Learned estimates of DFT results for real and hypothetical materials

Within ML-r2SCAN shifted to the HSE06 gap, RbH2PO4 (rubidium dihydrogen phosphate) (P2_1/m, No. 11) is found to have a refractive index n (λ = 589 nm) of 1.51.
Within ML-r2SCAN shifted to the HSE06 gap, Ba3SrAs2O9 (P6_3/mmc, No. 194) is found to have a refractive index n (λ = 589 nm) of 1.82.
Within ML-r2SCAN+rVV10 shifted to the HSE06 gap, C35H24Cu2Y2O14 (P-1, No. 2) is found to have a refractive index n (λ = 589 nm) of 1.87.
MnCo(SeO4)2 (C2/m) was studied in ML-r2SCAN+U shifted to the HSE06 gap, where its refractive index n (λ = 589 nm) equals 1.91.
Within ML-r2SCAN shifted to the HSE06 gap, Cs12V3Bi5Sb6O36 (P-1, No. 2) is found to have a refractive index n (λ = 589 nm) of 1.94.
Within ML-r2SCAN+U shifted to the HSE06 gap, Tl2CaCuF6 (Fm-3m, No. 225) is found to have a refractive index n (λ = 589 nm) of 1.70.
Within ML-r2SCAN shifted to the HSE06 gap, Na2LiNpS4 (P2/m, No. 10) is found to have a refractive index n (λ = 589 nm) of 2.77.
Within ML-r2SCAN shifted to the HSE06 gap, RbKCuAs (P321, No. 150) is found to have a refractive index n (λ = 589 nm) of 3.10.
Within ML-r2SCAN shifted to the HSE06 gap, RbAg3O2 (Ibam) is found to have a refractive index n (λ = 589 nm) of 2.43.
Within ML-r2SCAN shifted to the HSE06 gap, NaAgHfF6 (C2, No. 5) is found to have a refractive index n (λ = 589 nm) of 1.48.
Within ML-r2SCAN+rVV10 shifted to the HSE06 gap, WO2Cl2 (tungsten(VI) dichloride dioxide) (Cc, No. 9) is found to have a refractive index n (λ = 589 nm) of 2.30.
Within ML-r2SCAN shifted to the HSE06 gap, CaSc2PuO6 (R3) is found to have a refractive index n (λ = 589 nm) of 2.00.